interface between Mg2Y and InAlP2(110) | ML-r2SCAN | interface energy -1.10 J/m²